Estimated by a model fitted to DFT

With ML-estimated r2SCAN+rVV10, we obtain for a film of cubic Nb3Sn (100) on hexagonal Sr (0001) an interfacial work of separation of 1.84 J/m2.

With ML-estimated r2SCAN+rVV10, we obtain for a film of cubic LaMg2 (100) on tetragonal Ni3P (110) an interfacial work of separation of 2.61 J/m2.

Calculations on a film of orthorhombic Ag3AsS4 (010) on tetragonal CsN3 (100) with ML-estimated r2SCAN+rVV10 yield an interfacial work of separation of 0.38 J/m2.

Calculations on a film of D03-ordered Fe3Al (110) on cubic LuPd (110) with ML-estimated r2SCAN+rVV10 yield an interfacial work of separation of 2.88 J/m2.

Calculations on a film of tetragonal Ba2PbO4 (112) on hexagonal GaS (0001) with ML-estimated r2SCAN+rVV10 yield an interfacial work of separation of 0.29 J/m2.

With ML-estimated r2SCAN+rVV10, we obtain for a film of cubic Ti2C (100) on tetragonal CaHCl (001) (remark: this method failed a lab check: work of separation) an interfacial work of separation of 0.41 J/m2.

Calculations on I41/amd Sn(100) on Fm-3m RbH(110) with ML-estimated r2SCAN+rVV10 (remark: this method failed a lab check: work of separation) yield an interfacial work of separation of 0.55 J/m2.

Calculations on a film of cubic SrMg (100) on hexagonal WN (0001) with ML-estimated r2SCAN+rVV10 yield an interfacial work of separation of 3.93 J/m2.

Calculations on a film of cubic LaZn (110) on cubic Cu3TaS4 (100) with ML-estimated r2SCAN+rVV10 (remark: this method failed a lab check: work of separation) yield an interfacial work of separation of 1.53 J/m2.

Calculations on P63/mmc Co(10-11) on Fd-3m Si(111) with ML-estimated r2SCAN+rVV10 (remark: this method failed a lab check: work of separation) yield an interfacial work of separation of 3.56 J/m2.

With ML-estimated r2SCAN+rVV10, we obtain for Im-3m Na(100) on R-3m B(10-11) (remark: this method failed a lab check: work of separation) an interfacial work of separation of 1.74 J/m2.

With ML-estimated r2SCAN+rVV10, we obtain for Pm-3n Nb3Au(110) on Pm-3m TiIr3(100) an interfacial work of separation of 5.62 J/m2.

With ML-estimated r2SCAN+rVV10, we obtain for P63/mcm Ti5Si3(0001) on P4/mmm NbIr(101) an interfacial work of separation of 4.33 J/m2.

With ML-estimated r2SCAN+rVV10, we obtain for a film of trigonal La2O3 (0001) on 4H SiC (0001)A an interfacial work of separation of 2.32 J/m2.

With ML-estimated r2SCAN+rVV10, we obtain for a film of monoclinic ZnV2O6 (001) on α-GaF3 (10-14) an interfacial work of separation of 0.79 J/m2.

Calculations on a film of NaCl-type KI (100) on orthorhombic Bi2SiO5 (100) with ML-estimated r2SCAN+rVV10 yield an interfacial work of separation of 0.45 J/m2.

Calculations on a film of trigonal HfS2 (0001) on rhombohedral KLaO2 (0001) with ML-estimated r2SCAN+rVV10 yield an interfacial work of separation of 0.38 J/m2.

Calculations on a film of cubic MgAg (110) on orthorhombic WTe2 (001) with ML-estimated r2SCAN+rVV10 yield an interfacial work of separation of 0.69 J/m2.

With ML-estimated r2SCAN+rVV10, we obtain for a film of trigonal CaI2 (0001) on cubic GaP (110) an interfacial work of separation of 0.19 J/m2.

With ML-estimated r2SCAN+rVV10, we obtain for Pm-3m TiRe(110) on R-3m Ti5Al2C3(0001) an interfacial work of separation of 4.95 J/m2.

Calculations on a film of orthorhombic Hf3AlN (021) on tetragonal Ba2SnO4 (001) with ML-estimated r2SCAN+rVV10 (remark: this method failed a lab check: work of separation) yield an interfacial work of separation of 1.41 J/m2.

With ML-estimated r2SCAN+rVV10, we obtain for a film of tetragonal MoSi2 (001) on monoclinic Sr2Ru3O10 (100) an interfacial work of separation of 2.56 J/m2.

Calculations on a film of full-Heusler Co2FeAl (100) on cubic LaPt2 (111) with ML-estimated r2SCAN+rVV10 yield an interfacial work of separation of 3.41 J/m2.

With ML-estimated r2SCAN+rVV10, we obtain for a film of monoclinic Y2Si2O7 (110) on hexagonal WS2 (0001) an interfacial work of separation of 0.3 J/m2.

Calculations on a film of cubic Sc3InN (100) on tetragonal ZnP2 (001) with ML-estimated r2SCAN+rVV10 (remark: this method failed a lab check: work of separation) yield an interfacial work of separation of 1.73 J/m2.

Calculations on a film of tetragonal MnAl (201) on α-Co2Si (001) with ML-estimated r2SCAN+rVV10 yield an interfacial work of separation of 3.76 J/m2.

With ML-estimated r2SCAN+rVV10, we obtain for a film of tetragonal NbTe4 (100) on TaN (11-20) [P-62m] an interfacial work of separation of 0.45 J/m2.

With ML-estimated r2SCAN+rVV10, we obtain for a film of tetragonal PbClF (001) on trigonal Ge2As2Te5 (0001) an interfacial work of separation of 0.21 J/m2.

With ML-estimated r2SCAN+rVV10, we obtain for Al (001)/NaTaO3 (120) (remark: this method failed a lab check: a work of adhesion's change between two substrates) an interfacial work of separation of 0.67 J/m2.

Calculations on a film of rhombohedral PdCoO2 (0001) on cubic Nb3Pt (111) with ML-estimated r2SCAN+rVV10 yield an interfacial work of separation of 5.18 J/m2.

With ML-estimated r2SCAN+rVV10, we obtain for R-3m Bi2Te3(0001) on Pnma Bi2S3(100) an interfacial work of separation of 0.24 J/m2.

Calculations on a film of A15 Nb3Au (110) on orthorhombic perovskite GdGaO3 (100) with ML-estimated r2SCAN+rVV10 (remark: this method failed a lab check: work of separation) yield an interfacial work of separation of 2.71 J/m2.